Machine-learning estimates, not calculations

When TiAl(101) on WSi2(101) (molybdenum disilicide structure) is calculated with ML-estimated r²SCAN+rVV10 (remark: this method has passed no lab check, and failed one on pairs that react), the work of separation W_sep is 3.4 J m-2.